A fitted model's guesses for known or invented materials

ML-r2SCAN with HSE06's shift run on amorphous In0.39Hf0.29Sn0.17W0.15O1.95 (remark: a learned potential made the glass; this method failed a lab check) finished: refractive index at 633 nm = 2.06
ML-r2SCAN with HSE06's shift run on amorphous Si-H-B (23 at.% H and 21 at.% B, balance Si, 2.402 g/cc) (remark: a learned potential made the glass; this method failed a lab check) finished: refractive index at 633 nm = 3.8
ML-r2SCAN with HSE06's shift run on amorphous scandium silicon zirconium oxynitride (Si/(Sc+Si+Zr) = 0.22, Zr/(Sc+Si+Zr) = 0.2, N/(N+O) = 0.46) (remark: a learned potential made the glass; this method failed a lab check) finished: refractive index at 633 nm = 2.32
ML-r2SCAN with HSE06's shift run on amorphous silicon yttrium oxynitride (Y/(Si+Y) = 0.04, N/(N+O) = 0.43) (remark: a learned potential made the glass; this method failed a lab check) finished: refractive index at 633 nm = 1.74